Estimates, from a fitted model

Each compound, then its ML-estimated thermal conductivity λ [W/m·K]
GaScO3 12
CdB$_4$H$_8$N$_2$ 2.3
Ce$_3$Ga$_5$O$_{12}$ 4.1
Rb3CeBr6 0.65
YbBi2Zn2 1.9
Mg$_2$Ge$_{0.46}$Sn$_{0.54}$ 4.0
Pr$_{1.4}$La$_{0.6}$Si$_2$Te$_7$ 0.57
SCl$_2$ 2.0
LiZnPd 100
Si2Te 7.1
Ho$_2$Er$_2$In$_2$Si$_6$O$_{21}$ 3.6
Ag$_{0.9}$Sb$_{0.1}$ 56
Ca$_{0.91}$Sr$_{0.09}$F$_2$ 5.4
Y11Co6Ge7 2.3
Im$\bar{3}$m Ta$_{0.8}$Mo$_{0.2}$ 43
Na$_{0.5}$Ti$_{0.5}$O$_2$ 2.5
Ca$_{10}$Mo$_7$O$_{30}$ 2.6
HoBe$_2$Sn$_2$P$_5$ 3.8
LiY$_{0.27}$Lu$_{0.73}$F$_4$ 3.8
LaHfCl$_5$O$_{16}$ 1.7
Ca0.9Mg0.1CO3 2.4
LiY$_{0.69}$Lu$_{0.31}$F$_4$ 4.3
BaK$_2$SiS$_4$ 1.1
K$_2$GeTe$_3$ 0.78
C2/m ErI 1.3
Fe$_{1.784}$Y$_{0.2}$P$_{0.0095}$O$_3$ 6.3
Pnnm Sn$_4$Se$_3$ 0.8
GdHoS$_3$ 1.3
RbSc4Si2AgSe3 3.3
RhSnTe$_3$ 1.6
Zn$_{0.91}$Cd$_{0.09}$S 7.0
CrIn$_2$ 13